Surrogate-model predictions

ML-HSE06 run on beta-Si3N4, H interstitial beside an As_N substitution finished: pair binding energy (As_N(0) + H_i(-1) → As_N–H_i(-1)) = 0.48 eV
ML-estimated HSE06 run on zincite (ZnO), Re_Zn-Zn_i pair finished: binding energy (positive if they attract) (Fermi level at mid-gap) = -1.45 eV